Approximate values from a learned model for known or invented materials (not simulated directly)

ML-r2SCAN+rVV10 run on AuCa₂FrSe₄Ti in P-1 finished: average LTC at 300 K excluding isotope scattering, from r2SCAN Boltzmann transport calculations = 0.7 W m-1 K-1
ML-r2SCAN run on CN₃Ti₄ in Pm-3m finished: average linear thermal expansivity at T = 300 K = 7 ppm/°C
an ML model of the study of a defect (r2SCAN, against HSE06's band edges, with one trapped carrier's self-interaction removed) run on RbScTe₃Zn in Cmcm, Fe_Zn defect (remark: further charges may be stable) finished: ΔE_f of the defect at midgap under optimal growth conditions for its formation = 0.2 eV
ML-r2SCAN with HSE06 band edges run on VIr3 on c-BN(110) (remark: this method failed a lab check) finished: electron barrier height = 3.3 eV
ML-HSE06 run on O₄PdW in Pbcn finished: estimated E_gap = 2.4 eV
ML-r2SCAN+rVV10 run on amorphous Zr62Pb15Hf14Al9 oxide (remark: a learned potential made the glass) finished: material density = 6.4 g cm⁻³
ML-HSE06+SOC run on GaAs0.5625Sb0.4375/In0.1875Al0.8125P on GaAs(001) (remark: this method failed a lab check) finished: valence band offset (GaAs₀.₅₆₂₅Sb₀.₄₃₇₅ relative to In₀.₁₈₇₅Al₀.₈₁₂₅P) = 1.5 eV
ML-HSE06+SOC run on Ga₀.₂₅Al₀.₇₅P/Al₀.₁₂₅In₀.₈₇₅P interface, coherently strained to (001)-oriented CdSe (remark: this method failed a lab check) finished: valence band offset (Al₀.₇₅Ga₀.₂₅P relative to In₀.₈₇₅Al₀.₁₂₅P) = 0.1 eV
ML-PBEsol run on O₆TlVW in P-1, (001)-oriented surface finished: surface energy σ = 0.2 J m⁻²
ML-r2SCAN run on MoB2O6 in Ibam finished: average electron effective mass = 4 m_0
ML-r2SCAN run on O₆RbY₃ in P-1, neutral V_O defect, in the oxygen-rich limit finished: defect formation energy = 1.5 eV
ML-r2SCAN+rVV10 run on BiOBr monolayer in contact with TiC(100) finished: work of separation without relaxation = 0.3 J m⁻²
ML-r2SCAN run on PdAu3 in Pm-3m finished: bulk modulus B_0 = 162 GPa
ML-HSE06 run on CuMgPbRb₄Sn in Cmcm finished: high-frequency dielectric constant = 8
ML-HSEsol run on AgCd8Rb15Br32 in Cm finished: E_f = -1.5 eV atom⁻¹
ML-HSE06+SOC run on Al₀.₃₇₅In₀.₆₂₅P/Ga₀.₅₆₂₅Al₀.₄₃₇₅As interface, coherently strained to (001)-oriented AlAs (remark: this method failed a lab check) finished: valence band offset (In₀.₆₂₅Al₀.₃₇₅P relative to Al₀.₄₃₇₅Ga₀.₅₆₂₅As) = -0.4 eV